Predictions of a model fitted to DFT for materials that may not exist:

| compound | space group | functional | Young modulus [GPa] |
|---|---|---|---|
| cubic SnCd$_{3}$S$_{4}$ | P$\bar{4}$3m | ML-r2SCAN meta-GGA | 27 |
| ZnCdSn4 | C2/m | ML-r2SCAN meta-GGA | 26 |
| rhombohedral LaIBr | R3m | ML-r²SCAN+D4 | 27 |
| monoclinic YTiO$_{3}$F | C2/m | ML-r2SCAN meta-GGA | 123 |
| Tb2PdCu | Pmc21 | ML-r2SCAN meta-GGA | 67 |
| tetragonal Hf$_{2}$NbCo | P4/mmm | ML-r2SCAN meta-GGA | 150 |
| orthorhombic BePN | Imma | ML-r²SCAN+D4 | 310 |
| monoclinic VHg$_{2}$SbMoO$_{10}$ | P2$_{1}$/c | ML-r2SCAN meta-GGA | 71 |
| orthorhombic Y$_{10}$InBi$_{6}$Pd$_{7}$ | Fmm2 | ML-r2SCAN meta-GGA | 92 |
| orthorhombic SbCo$_{2}$ | Fmmm | ML-r2SCAN meta-GGA | 126 |
| monoclinic Sc$_{3}$AlO | Cm | ML-r2SCAN meta-GGA | 143 |
| triclinic PbMoO$_{3}$(SeO$_{3}$) | P$\bar{1}$ | ML-r2SCAN meta-GGA | 64 |